Estimates from a network trained on simulations for known or invented materials.

Ag4ZnFeGe2S8 (space group Amm2)
functional: ML-DFT-r2SCAN
remark: without LO-TO splitting
highest optical phonon frequency at Γ: 377 cm-1

RbYZnF₆ (rubidium yttrium zinc fluoride) (space group Pnma, orthorhombic)
functional: ML-PBE0
remark: without LO-TO splitting
highest optical phonon frequency at Γ: 517 cm-1

ordered Cs₀.₅Li₀.₅NH₂SO₃ (space group P-1, triclinic)
functional: ML-DFT-r2SCAN
remark: without LO-TO splitting
highest optical phonon frequency at Γ: 3488 cm-1

K₂AuO₂(OH) (space group Pnma, orthorhombic)
functional: ML-DFT-r2SCAN
remark: without LO-TO splitting
highest optical phonon frequency at Γ: 3298 cm-1